| crystal | space group | theory | result |
|---|---|---|---|
| SrIrTlH6 | F-43m | ML-GGA-PBEsol | predicted band gap 1.59 eV |
| Ba2CaZn3F12 | R-3m | ML-r²SCAN | hole mass 3.4 m_e |
| CaMgPt4 | F-43m | ML-r²SCAN | shear modulus 62 GPa |
| tetragonal La$_{16}$O$_{15}$Cl | I$\bar{4}$, tetragonal | ML-r2SCAN0 | formation energy -3.00 eV/atom |